Estimates from a network trained on simulations for real and hypothetical materials.

compound  symmetry  case  method  remark  result
TmFe2Ge2  I4/mmm  (103) surface  ML-r2SCAN meta-GGA  -  work function Φ 4.17 eV
monolayer MoSSe (S side down) on Ru(11-20)  -  -  ML-r2SCAN+rVV10 with HSE06 band edges  this method failed a lab check  Φ<sub>Bn</sub> 0.85 eV
NaYTaHO<sub>6</sub>  Cmc2<sub>1</sub>, No. 36  neutral vacant O site, oxygen-rich environment  ML-HSE06 hybrid DFT  -  defect formation energy 1.60 eV
δ-NbN (100)/Cs<sub>2</sub>TeCl<sub>6</sub> (100) stack  -  -  ML-r2SCAN+rVV10 with HSE06 band edges  this method failed a lab check  Φ<sub>Bn</sub> 0.85 eV
Ba<sub>3</sub>BN<sub>3</sub>  P4/mmm, No. 123  -  ML-r2SCAN meta-GGA  -  static dielectric constant ε<sub>0</sub> 34.4
ZnTe (110)/GaAs (110) heterojunction  -  -  ML-r2SCAN+rVV10 with HSE06 band edges  -  ΔE<sub>v</sub> (ZnTe relative to GaAs) -0.28 eV
NbW<sub>3</sub>(112) slab  I4/mmm, No. 139  -  ML-RPBE  -  RPBE-calculated adsorption energy E<sub>ads</sub> for CO -1.84 eV
Ba2Y4Se5S3  Pnma  -  ML-r2SCAN meta-GGA  -  formation energy from the elements -2.37 eV/atom
Sr<sub>2</sub>V<sub>24</sub>InGa<sub>2</sub>Fe<sub>3</sub>  P4mm, No. 99  -  ML-r2SCAN meta-GGA  -  B<sub>0</sub> 87 GPa
Ba6InGaP6  Cmce  -  ML-r2SCAN+rVV10  -  effective mass of holes 1.01 m₀
Ca<sub>2</sub>SeSb<sub>3</sub>  Pnma, No. 62  -  ML-r2SCAN+rVV10  -  B<sub>0</sub> 42.8 GPa
Si<sub>3</sub>Sn<sub>3</sub>Bi<sub>2</sub>TeSe  P-6, No. 174  -  ML-r2SCAN+rVV10  -  G-modulus 17.8 GPa
SrCa2H30C12N6O15  P21  neutral O vacancy, O-rich  ML-r2SCAN meta-GGA  -  defect formation energy 3.51 eV
Mn<sub>3</sub>PdS<sub>8</sub>  P1, No. 1  absolute temperature 300 K  ML-r2SCAN+U+rVV10  -  lattice thermal conductivity κ<sub>pure</sub> of isotopically pure material 17.4 W/mK
inverse spinel dizinc stannate  P4<sub>1</sub>22, No. 91  interstitial Zn diffusion, ion charge: 2, path: the easiest  ML-HSE06 on a learned potential's paths  -  E<sub>m</sub> 0.35 eV
amorphous Nb/Si/La-doped TiO<sub>2</sub> (17 cation % Nb, 4 cation % Si and 2 cation % La)  -  -  ML-r2SCAN with HSE06's shift  a learned potential made the glass; this method failed a lab check  estimated Tauc gap energy E<sub>T</sub> 4.06 eV
ErSb (100) covered by Al (100)  -  -  ML-r2SCAN+rVV10  this method failed a lab check  work of interfacial separation 1.12 J/m^2
FeAsO4  C2221  (110) surface  ML-r2SCAN+U  -  VBM depth below vacuum 8.40 eV
Ti<sub>9</sub>Sn<sub>6</sub>Te<sub>26</sub>As<sub>6</sub>  P-1, No. 2  -  ML-HSE06 hybrid DFT  -  estimated electronic band gap 0.48 eV
ZrSiS (001)/AlInN<sub>2</sub> (100) [wurtzite (11-20)] stack  -  -  ML-r2SCAN+rVV10 with HSE06 band edges  this method failed a lab check  Φ<sub>Bn</sub> 0.80 eV
YMgAgGa  F-43m  -  ML-r2SCAN meta-GGA  -  G-modulus 32.1 GPa
Ba<sub>2</sub>SiNiAs<sub>2</sub>P<sub>2</sub>O<sub>16</sub>(10-1) slab  Cm, No. 8  -  ML-r2SCAN meta-GGA  -  VBM depth below vacuum 6.85 eV
SrCa<sub>4</sub>Cu<sub>6</sub>F<sub>28</sub>  I4<sub>1</sub>/amd, No. 141  -  ML-r2SCAN+rVV10  -  G-modulus 25.0 GPa
Sr3La  R-3m  -  ML-r2SCAN meta-GGA  -  bare plasma frequency ω<sub>pl</sub> 1.55 eV
Al<sub>7</sub>FeGe<sub>4</sub>O<sub>16</sub>  P-1, No. 2  -  ML-r2SCAN+U  without LO-TO splitting  top zone-centre optical mode 848 cm-1
Ce<sub>3</sub>Y<sub>2</sub>Ga(10-12) slab  P-3m1, No. 164  -  ML-r2SCAN meta-GGA  -  work function Φ 3.14 eV
ScB2 on β-Ga2O3(-201)  -  -  ML-r2SCAN with HSE06 band edges  this method failed a lab check  Φ<sub>Bn</sub> -0.26 eV
6H-SiC (000-1) covered by ReSi  -  -  ML-r2SCAN with HSE06 band edges  this method failed a lab check  Φ<sub>Bn</sub> 1.33 eV
SrCo<sub>2</sub>AsN  C2/m, No. 12  -  ML-r2SCAN meta-GGA  -  B<sub>0</sub> 80 GPa
Pb<sub>2</sub>OsO<sub>5</sub>  Immm, No. 71  -  ML-HSE06 hybrid DFT  -  estimated electronic band gap 0.00 eV
Sr2CaGe2N2  P21/m  -  ML-r2SCAN meta-GGA  -  bulk resistivity at room temperature 32.9 μΩ cm
CsC4O3N2H4Br  P-1  -  ML-r2SCAN meta-GGA  -  ε<sub>∞</sub> 2.61